Neural-network predictions for possibly hypothetical materials (not first-principles results)

Calculations on LaNiGeN (space group P4/nmm) with ML-DFT-r2SCAN yield a compression modulus of 132 GPa.

With ML-HSE06 + SOC, we obtain for the In0.1875Ga0.8125As0.1875P0.8125/GaAs interface on a (001) InAs substrate (remark: this method failed a lab check) a conduction band offset (GaAs relative to In0.1875Ga0.8125As0.1875P0.8125) of -0.20 eV.

Calculations on Sr3Hf3In2Co4O18 (space group R3) with ML-r²SCAN+U yield an estimated VBM–CBM gap of 2.42 eV.

With ML-DD-r²SCANH with spin-orbit coupling, we obtain for tetragonal B6Be9C7 (space group #92) an estimated VBM–CBM gap of 1.78 eV.

With ML-DFT-r2SCAN, we obtain for YHg3P3 (space group P63/mmc) a conduction-band effective mass of 0.098 m₀.

With ML-r²SCAN with HSE06 band edges, we obtain for Cl at the S position in orthorhombic Cd4OS3 (space group #31) (remark: further charges may be stable) an ε(+1/0) − Ev of 1.76 eV.

With ML-DFT-HSE06, we obtain for Bi at the Se position in tetragonal CaSe2Sr (space group #129) (remark: further charges may be stable) an ε(0/−1) − Ev of 1.43 eV.

With ML-DFT-r2SCAN, we obtain for monoclinic N6Si2Sr5 (space group #15) a r2SCAN electronic dielectric constant of 4.96.

With ML-DFT-r2SCAN, we obtain for the (010) monoclinic CuInP2S6 surface (space group #9) (from the bulk band edges) an ionization potential of 6.14 eV.

Calculations on trigonal Mg2O9Sc2Ta2 (space group #165) with ML-r²SCAN+U yield an effective mass of holes of 3.4 m₀.

With ML-r²SCAN+rVV10, we obtain for glassy tungsten-tantalum (66 at.% W and 34 at.% Ta, 2.476 g/cm3) (remark: a learned potential made the glass) a Young's modulus (Y) of 236 GPa.

Calculations on Rh (001) in contact with baddeleyite-structured ZrO2 (001) with ML-r²SCAN+rVV10 (remark: this method failed a lab check) yield a work of interfacial separation per unit area of 1.84 J m⁻².